Estimated by a model fitted to DFT

| Formula | Functional | Remark | Work of separation [J/m²] |
|---|---|---|---|
| I4/mmm Pt2Si(101) on Fm-3m NdSe(100) | ML-estimated r2SCAN+rVV10 | - | 2.08 |
| MoGe$_2$ (100) (Pnma) on a NdCd (100) (Pm$\bar{3}$m) substrate | ML-estimated r2SCAN+rVV10 | - | 3.04 |
| InPS$_4$ (100) (I$\bar{4}$) on a CaAl$_4$O$_7$ (100) (C2/c) substrate | ML-estimated r2SCAN+rVV10 | - | 0.43 |
| R-3c Ni3C(01-12) on P21/c LaVO4(011) | ML-estimated r2SCAN+rVV10 | this method failed a lab check: work of separation | 1.04 |
| Cu2ZnGeS4(001) with a Hf2N2S(0001) overlayer | ML-estimated r2SCAN+rVV10 | - | 0.79 |
| Fm-3m Pt(111) on P6/mmm VB2(10-11) | ML-estimated r2SCAN+rVV10 | - | 3.83 |
| GaAs (110) (F$\bar{4}$3m) on a NaLuS$_2$ (10$\bar{1}$4) (R$\bar{3}$m) substrate | ML-estimated r2SCAN+rVV10 | - | 0.53 |
| Ir (110) (Fm$\bar{3}$m) on a ZrGe (001) (Pnma) substrate | ML-estimated r2SCAN+rVV10 | - | 4.54 |
| Sr$_2$GeSe$_4$ (010) (Ama2) on a Ga$_7$Te$_{10}$ (01$\bar{1}$2) (R32) substrate | ML-estimated r2SCAN+rVV10 | - | 0.59 |
| AlAs (110) (F$\bar{4}$3m) on a RbHoSe$_2$ (0001) (R$\bar{3}$m) substrate | ML-estimated r2SCAN+rVV10 | - | 0.16 |
| La (001) coating on N-ended ε-TaN-type TaN (11$\bar{2}$1) | ML-estimated r2SCAN+rVV10 | this method has passed no lab check, and failed one on pairs that react | 3.14 |
| P6/mmm LaCu2(0001) on P63/mmc Li3As(10-10) | ML-estimated r2SCAN+rVV10 | this method failed a lab check: work of separation | 1.27 |
| K$_2$HgO$_2$ (110) (I4/mmm) on a ZrO$_2$ (100) (P4$_2$/nmc) substrate | ML-estimated r2SCAN+rVV10 | - | 1.34 |
| Pnma LaAsTe(001) on C2/m BaBiO3(010) | ML-estimated r2SCAN+rVV10 | - | 1.77 |
| Ni$_3$B (010) (Pnma) on a RuAl (110) (Pm$\bar{3}$m) substrate | ML-estimated r2SCAN+rVV10 | - | 4.97 |
| Fm-3m Cu(110) on Cmcm Ta3N5(023) | ML-estimated r2SCAN+rVV10 | this method failed a lab check: work of separation | 1.74 |
| InGaAs$_2$ (100) (P$\bar{4}$m2) [zincblende (110)] on a SnSe (010) (Cmcm) substrate | ML-estimated r2SCAN+rVV10 | - | 0.42 |
| Co$_2$MnSi (110) (Fm$\bar{3}$m) on a LaTaO$_4$ (001) (P2$_1$/c) substrate | ML-estimated r2SCAN+rVV10 | this method failed a lab check: work of separation | 0.95 |
| ZrSi$_2$ (010) (Cmcm) on a CoB (001) (Pnma) substrate | ML-estimated r2SCAN+rVV10 | - | 4.17 |
| Fm-3m MgS(100) on I4/mcm BaTe2(101) | ML-estimated r2SCAN+rVV10 | - | 0.42 |
| VNi$_3$ (001) (I4/mmm) on a KLaO$_2$ (10$\bar{1}$4) (R$\bar{3}$m) substrate | ML-estimated r2SCAN+rVV10 | this method failed a lab check: work of separation | 1.44 |
| Cu (100) (Fm$\bar{3}$m) on a HgIn (10$\bar{1}$4) (R$\bar{3}$m) substrate | ML-estimated r2SCAN+rVV10 | - | 2.13 |
| Bi (0001) coating on NiGe (111) | ML-estimated r2SCAN+rVV10 | this method has passed no lab check, and failed one on pairs that react | 0.85 |
| TaB$_2$ (10$\bar{1}$2) (P6/mmm) on an YbSi$_2$ (11$\bar{2}$0) (P6/mmm) substrate | ML-estimated r2SCAN+rVV10 | - | 2.79 |
| Zr$_3$Ge (100) (P4$_2$/n) on a Mo$_2$B (001) (I4/mcm) substrate | ML-estimated r2SCAN+rVV10 | - | 4.19 |
| Fd-3m LaRu2(111) on Fd-3m C(111) | ML-estimated r2SCAN+rVV10 | this method failed a lab check: work of separation | 4.38 |
| TiSi$_2$ (010) (Fddd) on a FePt (101) (P4/mmm) substrate | ML-estimated r2SCAN+rVV10 | - | 3.42 |
| Pbcn V2C(111) on P-6m2 TaN(10-10) | ML-estimated r2SCAN+rVV10 | - | 3.51 |
| Ca$_3$Ti$_2$O$_7$ (100) (Cmc2$_1$) on an InGaP$_2$ (100) (P$\bar{4}$m2) [zincblende (110)] substrate | ML-estimated r2SCAN+rVV10 | - | 0.82 |
| Nb$_2$AlC (0001) (P6$_3$/mmc) on a Cu$_2$O (111) (Pn$\bar{3}$m) substrate | ML-estimated r2SCAN+rVV10 | this method failed a lab check: work of separation | 4.53 |
| Re (0001) coating on Li$_3$PO$_4$ (010) | ML-estimated r2SCAN+rVV10 | this method failed a lab check: a work of adhesion's change between two substrates | 0.69 |
| Ir$_2$P (100) (Fm$\bar{3}$m) on a Tm (10$\bar{1}$0) (P6$_3$/mmc) substrate | ML-estimated r2SCAN+rVV10 | - | 5.17 |